# Machine-learning estimates for materials that may not exist

CaZn2B2 (No. 70), interchange of one B atom and one Zn atom, charge: 0 / ML-r2SCAN / site-exchange energy for two neighboring atoms 2.00 eV
NaHgSr (P63mc), Hg_Sr + Sr_Hg antisite pair, charge: 0 / ML-r2SCAN / site-exchange energy for two neighboring atoms 1.65 eV
Cu2SnS2 (Pm), Sn and S on each other's sites, charge: 0 / ML-r²SCAN+rVV10 / site-exchange energy for two neighboring atoms 2.72 eV
Sc3CaC (Pm-3m), Ca_Sc + Sc_Ca antisite pair, charge: 0 / ML-r2SCAN / site-exchange energy for two neighboring atoms 1.14 eV